ML-DFT (r2SCAN) predicts that CuIn2Zn10Al3As4Se12 (space group C2) has a formation energy of -0.72 eV per atom.
an ML model of a learned potential predicts that a-Si0.95Ta0.05O1.601N0.283 has a density of 2.65 g/cm³.
ML-DFT (r2SCAN) gives the lanthanum yttrium carbide LaYC12 (space group Pm) a phonon-limited resistivity at 300 K of 16.6 μΩ cm.
ML-DFT (r2SCAN) gives the GaAs(100)/Pt2Si interface an interface energy of 0.86 J/m².
ML-DD-RSH-CAM predicts that an O-site vacancy in C3H3InO6 (space group P63) (remark: further charges may be stable) has a transition level above valence band (+1/0) of 4.12 eV.
ML-r2SCAN+rVV10 gives the (11-4) surface of NbBi2Sb (space group P1) a surface energy of 0.64 J/m².
ML-r2SCAN+rVV10 with HSE06 band edges predicts that hexagonal Al5C3N(0001)/hexagonal CdSe(10-10) has a valence offset (film less substrate) of 0.41 eV.
ML-r2SCAN+rVV10 with HSE06 band edges gives a Cu-on-Na antisite in rubidium sodium copper sulfide RbNa2CuS2 (space group I4/mmm) (under the most favorable growth conditions for the defect) (remark: further charges may be stable) a formation energy with Fermi level in mid gap of 0.66 eV.
ML-r2SCAN+rVV10 predicts that Ga4GeAs2S (space group Ccc2) has a mean lattice thermal conductivity with one isotope of each element at 300 K by the Boltzmann equation in r2SCAN of 15.3 W/(m K).
ML-DFT (r2SCAN) predicts that the (11-1) surface of Mg3(AsO4)2 (space group P-1) (from the bulk band edges) has an ionization energy of 8.16 eV.
ML-DFT (r2SCAN) gives the (021) face of hafnium tantalum boride HfTaB2 (space group Pmc21) a surface energy of 3.23 J/m².
an ML model of a dielectric-dependent hybrid+SOC predicts that the SrHfO3–KTa0.5Nb0.5O3 heterointerface grown on La0.5Y0.5ScO3(001) (remark: this method failed a lab check) has a hole barrier from the first layer into the second of -0.39 eV.
ML-BEEF-vdW, on RPBE's structures predicts that the (211) face of lithium potassium germanide Li4K3Ge4 (space group I-43d) has an adsorption energy of O by BEEF-vdW of -1.59 eV.
ML-r2SCAN+rVV10 predicts that TcTl3Fr2I5Br4 (space group I4/mmm) has an estimated band gap of 1.43 eV.
ML-hybrid DFT (HSE06) predicts that LaTa3O9 (space group Pmmm) has an estimated band gap of 3.84 eV.
ML-r2SCAN with HSE06 band edges gives a F-site vacancy in ErSeF (space group P21/m) (remark: further charges may be stable; 4f levels left out) a transition level above valence band (+1/0) of 2.77 eV.
ML-r2SCAN+rVV10 gives B5PN4 (space group P21/c) an estimated band gap of 1.61 eV.
ML-DFT (r2SCAN) gives a neutral O-site vacancy in zinc palladium oxide Zn2PdO3 (space group Cc) (O-rich conditions) a formation energy of 2.95 eV.
ML-r2SCAN+rVV10 gives trigonal La2O3(0001)/monoclinic Ba3As14(010) (remark: this method failed a lab check) a work of separation of 0.46 J/m².
ML-HSE06+SOC predicts that the GaAs0.9375P0.0625–AlP heterointerface grown on In0.475Al0.525As(001) (remark: this method failed a lab check) has an electron barrier from the first layer into the second of -0.05 eV.
ML-DFT (r2SCAN) predicts that the rubidium technetium oxide RbTcO4 (space group R3m) has an estimated band gap of 3.92 eV.
ML-hybrid DFT (HSE06) gives LiF4 (space group P21/c) an estimated band gap of 3.89 eV.
ML-DFT (r2SCAN) gives a-Si0.53La0.47O1.611N0.103 (remark: a learned potential made the glass) a formation energy of -3.22 eV/atom.
ML-r2SCAN+rVV10 with HSE06 band edges predicts that α-ZnAl2S4(110)/tetragonal InGaSb2(112) [zincblende (110)] has a valence offset (film less substrate) of -2.34 eV.